Read every value below as a machine-learned estimate of what the stated method would give, not as a calculation or measurement. Some random noise has been added.

With the ML-estimated HSE06 functional, the pairwise binding energy for silicon containing the Zn-on-Si substitution and Bi substituting for Si as nearest neighbours (remark: all defects neutral) works out to about 1.62 eV.
For Ge (Fd-3m) containing the La-on-Ge substitution and a substitutional Sb atom as nearest neighbours, the ML-estimated HSE06 pair stabilization energy (energy saved by combining two neutral defects into a neutral complex) is 1.7 eV.
What does ML-estimated HSE06 give for the pair binding energy of Sn on the Si sublattice directly beside an extra Cu atom between lattice sites in Si (Fd-3m) (remark: all defects neutral)? about 0.3 eV.
With exchange and correlation described by ML-estimated HSE06, the binding energy (drop in energy from two distant neutral defects to one neutral pair) for F on the Ge sublattice immediately neighbouring substitutional F in Ge (Fd-3m) is 2.0 eV.
Evaluating the total neutral-cluster binding energy for a complex of one vacancy and two C and two As on adjoining lattice sites in Si (Fd-3m) with ML-estimated HSE06 gives 4.7 eV.
The ML-estimated HSE06 value of the binding energy (energy released when two neutral defects form a neutral pair) for the 1NN complex of one Co atom in place of a host Ge atom with interstitial Zr in SiGe, ordered as zinc blende (the real alloy is random) is about 2.5 eV.
If you need the pair binding energy for a complex of O on the Si sublattice and one Na atom in place of a host Si atom at nearest-neighbour separation in SiGe (remark: all defects neutral), ML-estimated HSE06 gives 2.27 eV.
The ML-estimated HSE06 interstitial binding energy (relative to the existing neutral cluster and a distant neutral interstitial, positive if bound) for silicon containing an interstitial Co atom attached to a cluster of two Mg substituted next to a vacancy is 2.7 eV.
System: the nearest-neighbour pair of an extra B atom between lattice sites and Cd at a site normally held by Ge in SiGe, ordered as zinc blende (the real alloy is random); functional: ML-estimated HSE06; association energy (energy released on pairing, with all species neutral): 1.8 eV.
When Ge containing a single F interstitial attached to the C4V complex (remark: all defects neutral) is treated with ML-estimated HSE06, the interstitial trapping energy is 2.18 eV.
In the ML-estimated HSE06 description of an interstitial N atom attached to a vacancy whose nearest neighbours include one Bi in Ge (Fd-3m), the interstitial detachment energy (cost of moving the added interstitial far from the cluster, all species neutral) is about 2.81 eV.
Next is the complex formed when a single W interstitial joins a vacant site bordered by three Zn in substitutional positions in Ge (remark: all defects neutral), where ML-estimated HSE06 puts the binding energy of the added interstitial at 2.8 eV.
Our ML-estimated HSE06 estimate of the trapping energy (energy released when the neutral cluster binds one more neutral interstitial) for a single SV defect in germanium with an extra Mo atom between lattice sites attached is 2.8 eV.
The ML-estimated HSE06 value of the association energy (energy released on pairing, with all species neutral) for one Cr atom in place of a host Ge atom as a nearest neighbour of Sb on the Si sublattice in SiGe, ordered as zinc blende (the real alloy is random) is 1.7 eV.
For a complex of a single Br atom replacing Si and one Li atom in place of a host Ge atom at nearest-neighbour separation in SiGe (F-43m), we find the ML-estimated HSE06 binding energy (separated minus paired, all defects neutral) to be 3.2 eV.
For Zn at a site normally held by Si and an interstitial W atom on neighbouring sites in SiGe, ordered as zinc blende (the real alloy is random) (remark: all defects neutral), the pairwise binding energy expected from ML-estimated HSE06 is about 1.6 eV.
Density functional theory with ML-estimated HSE06 puts the pair binding energy (neutral charge states, negative if unbound) for a pair of adjacent defects in silicon comprising substitutional Mn and the vanadium-on-Si substitution at 3.0 eV.
The ML-estimated HSE06 functional places the defect-pair binding energy (all species neutral, positive for attraction) for an interstitial Sc atom with O on the Ge sublattice as its nearest neighbour in SiGe, ordered as zinc blende (the real alloy is random) at 2.3 eV.
